Crystal, Symmetry, System, Functional, Remark, Result
CuZn2AlSe4, I-42m, "(001) surface, from the bulk band edges", ML-r2SCAN, -, valence band maximum below the vacuum level 5.09 eV
a-ZnSiAlOx (Zn:Si:Al = 59:37:4), -, -, ML-r²SCAN+rVV10, a learned potential made the glass, energy of formation -2.28 eV per atom
Cd3HgSe4, P-43m, Se-on-Hg antisite defect (SeHg), ML-DD-RSH-CAM, further charges may be stable, (-1/0) acceptor level above the valence band 1.54 eV
Cs8Na3LiIn4F24, P-1, -, ML-r2SCAN, -, effective mass (holes) 23.6 m₀
lanthanum aluminate/silver tantalate heterojunction on a (001) LaAlO3 substrate, -, -, an ML model of a dielectric-dependent hybrid+SOC, this method failed a lab check, conduction-band edge of AgTaO3 above that of LaAlO3 -1.73 eV
In0.125Ga0.875As0.1875Sb0.8125/In0.5Ga0.5As0.5Sb0.5 heterojunction on a (110) GaSb substrate, -, -, ML-HSE06+SOC, this method failed a lab check, valence-band edge of In0.125Ga0.875As0.1875Sb0.8125 above that of In0.5Ga0.5As0.5Sb0.5 0.20 eV
"a-Cu–B–P (28 at.% Cu, 48 at.% B and 24 at.% P)", -, -, ML-r2SCAN, a learned potential made the glass; the modulus is about 15% above a fully relaxed glass's, elastic modulus (E) 122 GPa
amorphous Nd0.9Ge0.1O1.55/4H-SiC, -, -, ML-r²SCAN with hybrid band edges, a learned potential made the glass; this method failed a lab check; 4f levels left out, conduction band offset (Nd0.9Ge0.1O1.55 relative to 4H-SiC) -0.02 eV
Mg2Er contact to AlGaAs2(110), -, -, ML-r²SCAN with HSE06 band edges, this method failed a lab check; 4f levels left out, φBn 0.69 eV
Ga4GeO8, C2/m, "neutral O vacancy, O-rich", ML-HSE06, -, energy of formation 4.33 eV
aluminum tetraoxycarbide (010)/VIr3(110), -, -, ML-r²SCAN+rVV10, this method failed a lab check, work of separation per unit area 2.30 J/m^2
KNa2Sb, Fm-3m, H at an interstitial site (H_i), ML-DD-RSH-CAM, further charges may be stable, (0/+1) donor level above the valence band 1.06 eV